Mn2CO6 [P6_3/mmc] by ML-HSE06 → estimated band gap 0.96 eV
BaLaInSe4 [P21/m] by ML-G0W0 with spin-orbit coupling → estimated band gap 2.37 eV
Mg2RuC18H18Br6 [P-3] by ML-HSE06 → estimated band gap 2.55 eV
Rb3CeAs2O6 [P-3m1] by ML-HSE06 → estimated band gap 3.41 eV
Hf7OsO16 [P1] by ML-HSE06 → estimated band gap 2.32 eV
MgZrSe3 [P6_3/mmc] by ML-HSE06 → estimated band gap 0.41 eV
Cs3KIrO4 [C2/c] by ML-HSE06 → estimated band gap 2.43 eV
RbAgCaCl4 [P2_1/m] by ML-HSE06 → estimated band gap 4.80 eV
MgCdGe2As2P2 [C2] by ML-GW (G0W0 from HSE06) → estimated band gap 1.82 eV
AlCuAuO4 [Imma] by ML-HSE06 → estimated band gap 2.37 eV
C4H8Br4O2Sn [Pbcn] by ML-HSE06 → estimated band gap 3.51 eV
C17H11NO4 [P-1] by ML-HSE06 → estimated band gap 2.89 eV
LiBe3Al2H13 [Pban] by ML-HSE06 → estimated band gap 5.58 eV
Mn7MoS16 [R3m] by ML-HSE06+D3 → estimated band gap 0.07 eV
Cs2PrNdTe6O16 [R-3] by ML-HSE06 (remark: 4f levels left out) → estimated band gap 4.54 eV
Na2AgYBr6 [R3] by ML-HSE06 → estimated band gap 4.57 eV
Ca2BeAsP [C2/m] by ML-HSE06 → estimated band gap 1.23 eV
Zr5BN4 [C2/m] by ML-HSE06 → estimated band gap 0.00 eV
Zn4In8Sn4AsP15 [Cm] by ML-HSE06 → estimated band gap 1.33 eV
Ba2CoGeO [P4/mmm] by ML-HSE06 → estimated band gap 0.00 eV
ordered BeTe0.75S0.25 [P6_3mc] by ML-HSE06 → estimated band gap 2.81 eV
Zn2Be3Sc2SiO10 [R3m] by ML-DD-r²SCANH with spin-orbit coupling → estimated band gap 6.44 eV
Na2Ga(HF2)S2 [C222_1] by ML-HSE06 → estimated band gap 3.67 eV
Rb3TlF4 [Pm-3m] by ML-HSE06 → estimated band gap 4.69 eV